Surrogate-model predictions

formula & space group & system & functional & remark & result \\
\hline
hexagonal La2O3 & - & boron replacing a lanthanum atom paired with a vacancy on the lanthanum site & ML-estimated HSE06 & - & binding energy associated with B_La(0) + v_La(-1) → B_La–v_La(-1) 0.56 eV \\
bixbyite In2O3 & - & Co_i-O_i complex & ML-estimated HSE06 & - & complex binding energy with E_F at mid-gap 0.44 eV \\
silicon & - & Fe atom at an interstitial site beside Se substituting for Si & ML-HSE06 & - & binding energy (attraction positive) for Se_Si(+1) + Fe_i(0) → Se_Si–Fe_i(+1) 0.43 eV \\
SnO & P4/nmm & vacancy-mediated Te diffusion, tetragonal, on O's site, paired with a vacancy of O, charge +2 & surrogate r2SCAN & - & migration energy 1.94 eV \\
monoclinic HfO2 & P21/c & Mo on Hf's site next to W on Hf's site & ML-estimated HSE06 & shallow levels aren't counted & +1/0 charge-state transition energy above the VBM 3.52 eV \\
diamond-cubic Ge & Fd-3m & Li substituting for Ge paired with a H_i interstitial & ML-predicted HSE06 & - & binding energy (positive if they attract) (Fermi level at mid-gap) 1.38 eV \\
4H-SiC & - & P at a site normally held by C immediately neighbouring the Si monovacancy & ML-estimated HSE06 & shallow levels aren't counted & transition level above valence band (-1/-2) 2.39 eV \\
cubic C & Fd-3m & beryllium at an interstitial site paired with vanadium at a substitutional site & ML-predicted HSE06 & - & association energy (vanadium(C)[−1] + Be(i)[0] -> (vanadium(C)–Be(i))[−1], isolated defects minus complex) 1.33 eV \\
Sc2O3 & Ia-3 & Fe migration by the vacancy mechanism, bixbyite, on Sc's site, paired with a vacancy of Sc, charge -4 & estimated r2SCAN & - & hopping barrier for long-range diffusion 2.19 eV \\
α-Al2O3 & - & 1NN complex of the O interstitial with the Fe_Al substitutional defect & estimated HSE06 & - & neutral binding energy 0.47 eV \\
rutile TiO2 & - & Li_i defect immediately neighbouring the Lu_Ti substitutional defect & estimated HSE06 & - & neutral-state association energy 3.02 eV \\
monoclinic ZrO2 & P21/c & substitutional W on the Zr site immediately neighbouring one Hf atom in place of a host Zr atom & ML-HSE06 & - & complex binding energy with E_F at the host's own trapped hole's level 0.05 eV \\
bixbyite Y2O3 & - & diffusing Mn interstitials carrying total charge 0 & ML-estimated HSE06 & - & hopping barrier for long-range diffusion 0.75 eV \\
monoclinic Ga2O3 & - & Sb on Ga's site next to interstitial H & ML-predicted HSE06 & - & binding energy (positive if they attract) (Sb_Ga(0) + H_i(+1) → Sb_Ga–H_i(+1)) 0.3 eV \\
wurtzite GaN & - & nearest-neighbour configuration of one Hf atom in place of a host Ga atom and Nb substituting for Ga & ML-predicted HSE06 & - & defect-pair binding energy for Hf_Ga(+1) + Nb_Ga(+1) → Hf_Ga–Nb_Ga(+2) -0.24 eV \\
rutile SnO2 & - & Te occupying one O site in the first coordination shell of a vacant Sn site & surrogate HSE06 & - & complex binding energy, Te_O(0) + v_Sn(0) → Te_O–v_Sn(0) 4.99 eV \\
wurtzite ZnO & - & Mg on the Zn sublattice and one B atom in place of a host Zn atom side by side & surrogate HSE06 & - & charge-conserving binding energy for B_Zn(+1) + Mg_Zn(0) → B_Zn–Mg_Zn(+1) 0.04 eV \\
AlAs & F-43m & interstitial Si atoms with charge 0, zinc-blende & surrogate r2SCAN & - & diffusion barrier 0.92 eV \\
HfZrO4 & Pc & F on the O site paired with Ge at a Hf site, an ordered alloy & ML-estimated HSE06 & - & charge-neutral pair binding energy 1.23 eV \\
orthorhombic Si2N2O & - & +3 state of Nb atom at an interstitial site & ML-estimated HSE06 & - & migration barrier 1.15 eV \\
InGaZnO4 & P2/m & Fe at an In site paired with Ge at a Ga site, an ordered alloy & estimated HSE06 & shallow levels aren't counted & energy of the +2/+1 transition above the valence band top 0.05 eV \\
rhombohedral LaAlO3 & R-3c & 1NN complex of Sr occupying one La site with Ti substituting for La & surrogate HSE06 & - & binding energy (positive if they attract) (Fermi level at the valence band's top) 0.16 eV \\
BN & F-43m & Cl_N-V_B pair & estimated HSE06 & - & pair binding energy at total charge +1 5.05 eV \\
α-quartz SiO2 & P3221 & nearest-neighbor pair of a Li atom at an interstitial site and an Y_Si substitution & ML-predicted HSE06 & - & binding energy (attraction positive) for Y_Si(-1) + Li_i(-1) → Y_Si–Li_i(-2) 0.16 eV \\